Rough figures, taken from calculations and perturbed at random

With approximate DFT (r2SCAN), we obtain for Sn_i migration in monoclinic zirconium(IV) oxide (space group P21/c, monoclinic) (q=0) a migration barrier (along [1 0 1]) of 2.24 eV.

Calculations on Sn on In's site next to interstitial F in bixbyite In2O3 (space group Ia-3) with approximate hybrid DFT (HSE06) (remark: F_i can rearrange into a lower defect) yield a binding energy (positive if they attract) (between neutral defects) of 2.03 eV.

Calculations on the V_Si–V_O center in α-quartz silicon(IV) oxide (space group P3221, trigonal) with approximate hybrid DFT (HSE06) (remark: v_O–v_Si(-4) may not be converged; v_Si(-4) may not be converged) yield a binding energy (positive if they attract) (v_O(0) + v_Si(-4) → v_O–v_Si(-4)) of 1.31 eV.

Calculations on F on C's site next to P on C's site in 4H-SiC (space group P63mc) with approximate hybrid DFT (HSE06) yield a binding energy (positive if they attract) (between neutral defects) of 1.77 eV.

Calculations on In on Ga's site next to a vacancy of Ga in wurtzite GaN (space group P63mc) with approximate hybrid DFT (HSE06) (remark: In_Ga–v_Ga can rearrange into a lower defect) yield a binding energy (positive if they attract) (In_Ga(0) + v_Ga(-3) → In_Ga–v_Ga(-3)) of 0.26 eV.

Calculations on Si_i migration in hexagonal boron nitride (space group P63/mmc, hexagonal) (q=+2) with approximate hybrid DFT (HSE06) yield a migration barrier (within the (0 0 1) plane) of 0.59 eV.

Calculations on the F_i–S_O center in monoclinic hafnium(IV) oxide (space group P21/c, monoclinic) with approximate hybrid DFT (HSE06) (remark: S_O–F_i can rearrange into a lower defect; the host may rearrange around F_i(0); F_i can rearrange into a lower defect) yield a binding energy (positive if they attract) (between neutral defects) of 1.1 eV.

With approximate hybrid DFT (HSE06), we obtain for the Ni_i–Sn_Si center in Si (elemental silicon) (remark: Sn_Si–Ni_i(0) is lower with its parts further apart) a transition level above valence band (+1/0) of -0.43 eV.